Machine-learning estimates, not calculations

At the estimated r2SCAN+rVV10 level, a film of hexagonal NbN(101̄2) on cubic SnTe(110) (remark: this method failed a lab check: work of separation) shows a work of separation of 2.16 J m⁻².
According to estimated r2SCAN+rVV10, a film of orthorhombic SrSn(010) on hexagonal PtSn(101̄1) has a work of separation of 1.73 J m⁻².